# ML estimates for real and hypothetical materials (not first-principles results)

1. Al(NO3)3·6H2O in C2/c, #15: ML-r²SCAN+rVV10 electron effective mass 14.6 electron masses
2. C15H10BrFO2S in P-1: ML-r²SCAN+rVV10 electron effective mass 6.8 electron masses
3. Ge16H12Sn2Se3 in P-1, #2: ML-r²SCAN+rVV10 electron effective mass 0.39 electron masses
4. YIrO3 in P6_3cm, #185: ML-r²SCAN+U electron effective mass 1.53 electron masses
5. Rb2PuF6 in P-1, #2: ML-r²SCAN+U electron effective mass 30 electron masses
6. BaTa2O6 in P-31m, #162: ML-r²SCAN, without spin-orbit coupling, over all directions electron effective mass 2.9 electron masses
7. TlCrGeS3 in P2_1/m, #11: ML-DFT (r2SCAN) electron effective mass 0.94 electron masses
8. Rb3NaPa2Se6 in C2/m, #12: ML-r²SCAN+rVV10 electron effective mass 16.9 electron masses
9. Ba2MgPb2O7 in P-421m: ML-DFT (r2SCAN) electron effective mass 0.46 electron masses
10. Sr3ZnCd3HgSe8 in I-4, #82: ML-r²SCAN+rVV10 electron effective mass 0.198 electron masses
11. BaNa8CdBr4Cl7 in P3_121, #152: ML-r²SCAN+rVV10 electron effective mass 1.17 electron masses
12. Li4Pt3O8 in P-31m, #162: ML-DFT (r2SCAN) electron effective mass 1.77 electron masses
13. CaHgTi2O6 in C2/m, #12: ML-DFT (r2SCAN) electron effective mass 1.42 electron masses
14. RbAgThS3 in Cmcm, #63: ML-r²SCAN+rVV10 electron effective mass 1.27 electron masses
15. C5H6Cl2GaN in P-1, #2: ML-r²SCAN+rVV10 electron effective mass 7.2 electron masses
16. Lu2Ti2O5Se2 in I4/mmm, #139: ML-DFT (r2SCAN) electron effective mass 0.93 electron masses
17. Y2Si4CSb6 in P2_1/c, #14: ML-DFT (r2SCAN) electron effective mass 0.44 electron masses
18. Bi4SeS5 in C2/m, #12: ML-r²SCAN+rVV10 electron effective mass 0.214 electron masses
19. BaHf11O20 in P-1, #2: ML-r²SCAN+U electron effective mass 3.9 electron masses
20. C10H13FN2O4 in P2_1, #4: ML-r²SCAN+rVV10 electron effective mass 8.0 electron masses
21. Ga7AlO12 in P-1, #2: ML-r²SCAN+rVV10 electron effective mass 0.30 electron masses
22. SrCuScTe3 in P2_1/m, #11: ML-r²SCAN+rVV10 electron effective mass 0.47 electron masses
23. K3Rb3VCl8 in R-3m, #166: ML-r²SCAN+U+rVV10 electron effective mass 0.62 electron masses
24. SrMnZr2O6 in R3, #146: ML-r²SCAN+U+rVV10 electron effective mass 2.9 electron masses